{"compound": "RhOsSbTeS2", "space_group": "C2/m", "method": "ML-r²SCAN+rVV10", "shear modulus [GPa]": 95}
{"compound": "P-3m1 TiSe2(0001) on Pm-3m CsPbBr3(100)", "method": "ML-r²SCAN+rVV10", "remark": "this method failed a lab check", "work of separation [J/m²]": 0.25}